Estimates from a network trained on simulations for real and hypothetical materials (not calculations).

ML-r2SCAN+rVV10 with HSE06 band edges run on I4/m Nb₅Te₄ (110) contact to P3₁21 GaAsO₄ (0001) (remark: this method failed a lab check) finished: Schottky barrier to the conduction band = 0.79 eV
ML-r2SCAN+rVV10 with HSE06 band edges run on Pm3̄m TiRu (100) contact to P6₃/mmc GaSe (0001) (remark: this method failed a lab check) finished: Schottky barrier to the conduction band = 0.97 eV
ML-r2SCAN+rVV10 with HSE06 band edges run on P6₃/mmc Dy (101̄1) contact to I4₁/amd GdVO₄ (110) (remark: this method failed a lab check; 4f levels left out) finished: Schottky barrier to the conduction band = 0.37 eV
ML-r2SCAN+rVV10 with HSE06 band edges run on Fd-3m Bi2Ir2O7(111) on P4/nmm BiOF(001) (remark: this method failed a lab check) finished: Schottky barrier to the conduction band = 0.89 eV
ML-r2SCAN+rVV10 with HSE06 band edges run on Pmmn Cu₃Al (100) contact to Pnma SrZnO₂ (001) (remark: this method failed a lab check) finished: Schottky barrier to the conduction band = 0.65 eV
ML-r2SCAN+rVV10 with HSE06 band edges run on Fm3̄m Au (111) contact to P2/c ScTaO₄ (111̄) (remark: this method failed a lab check) finished: Schottky barrier to the conduction band = 2.38 eV
ML-r2SCAN+rVV10 with HSE06 band edges run on Pnma Ni₂Si (001) contact to Fm3̄m MgSe (100), fit 2 (remark: this method failed a lab check) finished: Schottky barrier to the conduction band = 0.81 eV
ML-r2SCAN+rVV10 with HSE06 band edges run on Pm-3m TmMg(100) on Fm-3m MnO(100) (remark: this method failed a lab check; 4f levels left out) finished: Schottky barrier to the conduction band = 0.72 eV
ML-r2SCAN+rVV10 with HSE06 band edges run on Pnnm PtGe₂ (010) contact to Fm3̄m CdF₂ (110) (remark: this method failed a lab check) finished: Schottky barrier to the conduction band = 0.31 eV
ML-r2SCAN+rVV10 with HSE06 band edges run on C2/m Ni3Sn4(001) on Pnma SrCaGe(001) (remark: this method failed a lab check) finished: Schottky barrier to the conduction band = 0.59 eV
ML-r2SCAN+rVV10 with HSE06 band edges run on Fm3̄m Cu (111) contact to Fm3̄m LiF (100) (remark: this method failed a lab check) finished: Schottky barrier to the conduction band = 5.58 eV
ML-r2SCAN+rVV10 with HSE06 band edges run on Fm3̄m Co (110) contact to Fm3̄m Mg₂Sn (111) (remark: this method failed a lab check) finished: Schottky barrier to the conduction band = -0.03 eV
ML-r2SCAN+rVV10 with HSE06 band edges run on Fm3̄m ZrN (100) contact to R3̄m B₆P (101̄1) (remark: this method failed a lab check) finished: Schottky barrier to the conduction band = 1.71 eV
ML-r2SCAN+rVV10 with HSE06 band edges run on Fm3̄m Co₂MnSi (111) contact to Cmc2₁ Mg₂PN₃ (100), fit 2 (remark: this method failed a lab check) finished: Schottky barrier to the conduction band = 2.86 eV
ML-r2SCAN+rVV10 with HSE06 band edges run on P4/mmm TaRu (101) contact to P4̄m2 InGaAs₂ (100) [zincblende (110)] (remark: this method failed a lab check) finished: Schottky barrier to the conduction band = -0.17 eV
ML-r2SCAN+rVV10 with HSE06 band edges run on Fm3̄m Co₂FeGa (100) contact to R3̄c InF₃ (101̄4), fit 2 (remark: this method failed a lab check) finished: Schottky barrier to the conduction band = 1.20 eV
ML-r2SCAN+rVV10 with HSE06 band edges run on Fm3̄m YB₁₂ (110) contact to P3₁21 BaZnO₂ (101̄0) (remark: this method failed a lab check) finished: Schottky barrier to the conduction band = 0.87 eV
ML-r2SCAN+rVV10 with HSE06 band edges run on Pm-3m HfRu(110) on P42/mnm SnO2(101) (remark: this method failed a lab check) finished: Schottky barrier to the conduction band = -0.29 eV
ML-r2SCAN+rVV10 with HSE06 band edges run on R-3m Bi(0001) on Fm-3m MnSe(100) (remark: this method failed a lab check) finished: Schottky barrier to the conduction band = 1.46 eV
ML-r2SCAN+rVV10 with HSE06 band edges run on Pnma Pt₃Ge₂ (100) contact to P4₂/mnm ZnF₂ (100) (remark: this method failed a lab check) finished: Schottky barrier to the conduction band = 1.67 eV
ML-r2SCAN+rVV10 with HSE06 band edges run on Fm3̄m Ni (100) contact to I4₁/a SrZnF₄ (001) (remark: this method failed a lab check) finished: Schottky barrier to the conduction band = 2.00 eV
ML-r2SCAN+rVV10 with HSE06 band edges run on P4/mbm Mo₃B₂ (201) contact to P4̄3m Cu₃VSe₄ (110) (remark: this method failed a lab check) finished: Schottky barrier to the conduction band = 0.67 eV
ML-r2SCAN+rVV10 with HSE06 band edges run on Fm3̄m Au (100) contact to F4̄3m AlAs (110) (remark: this method failed a lab check) finished: Schottky barrier to the conduction band = 1.00 eV
ML-r2SCAN+rVV10 with HSE06 band edges run on Im3̄m W (110) contact to P2₁/c Ca₃WO₆ (010) (remark: this method failed a lab check) finished: Schottky barrier to the conduction band = 0.45 eV